Surrogate-model predictions

{"formula": "4H-SiC", "case": "Si at a site normally held by C as a nearest neighbour of K on the Si sublattice", "xc": "ML-HSE06", "binding energy of the pair in charge state -2 [eV]": 0.69}
{"formula": "monoclinic HfO2", "sg": "P21/c", "case": "interstitial Cr next to interstitial Li", "xc": "ML-estimated HSE06", "reaction energy gain for Cr_i(+3) + Li_i(+1) → Cr_i–Li_i(+4) [eV]": -0.46}
{"formula": "diamond-cubic Ge", "case": "nearest-neighbour pair of the Na interstitial and S at a site normally held by Ge", "xc": "surrogate HSE06", "neutral binding energy [eV]": 0.65}
{"formula": "diamond cubic Si", "case": "1NN complex of the Au-on-Si substitution with Au substituting for Si", "xc": "ML-predicted HSE06", "E_B (neutral) [eV]": 1.57}
{"formula": "monoclinic ZrO2", "case": "substitutional La on the Zr site paired with one Zr atom in an interstitial position at nearest-neighbour distance", "xc": "estimated HSE06", "complex binding energy, La_Zr(-1) + Zr_i(+2) → La_Zr–Zr_i(+1) [eV]": 0.78}
{"formula": "zinc-blende InP", "case": "Sc on In's site next to interstitial H", "xc": "estimated HSE06", "binding energy (positive if they attract) (between neutral defects) [eV]": 0.22}
{"formula": "2H-WS2", "case": "nearest-neighbour configuration of Ba at a site normally held by W and Ag substituting for W", "xc": "estimated HSE06", "binding energy when E_F lies at the conduction band's bottom [eV]": -0.64}
{"formula": "bixbyite In2O3", "case": "Cr interstitial beside a Ca_In substitution", "xc": "surrogate HSE06", "association energy for Ca_In(-1) + Cr_i(+3) → Ca_In–Cr_i(+2) [eV]": 1.68}